Surrogate-model predictions (not calculations):

ML-r²SCAN+rVV10 shifted to the HSE06 gap gives SnRb in P2_12_12_1, no. 19 an onset of direct absorption at 1 per μm of 1.39 eV.
ML-r²SCAN+U shifted to the HSE06 gap gives Ba3Mo2O18P4 in P-1, no. 2 an onset of direct absorption at 1 per μm of 3.03 eV.
ML-r²SCAN shifted to the HSE06 gap predicts that BeSO4·4H2O in I-4c2, no. 120 has an onset of direct absorption at 1 per μm of 8.66 eV.
ML-r²SCAN shifted to the HSE06 gap gives Na2CuH4 in P21/c an onset of direct absorption at 1 per μm of 3.36 eV.
ML-r²SCAN shifted to the HSE06 gap predicts that Tl2SrNaF5 in Pnma, no. 62 has an onset of direct absorption at 1 per μm of 4.72 eV.
ML-r²SCAN+U shifted to the HSE06 gap predicts that TiCr3(P2O7)2 in P21/c has an onset of direct absorption at 1 per μm of 2.90 eV.
ML-r²SCAN+rVV10 shifted to the HSE06 gap gives C20H20Cl2MnF4O2 in P-1, no. 2 an onset of direct absorption at 1 per μm of 4.62 eV.
ML-r²SCAN shifted to the HSE06 gap gives ErGa3C3 in P63/mmc an onset of direct absorption at 1 per μm of 1.85 eV.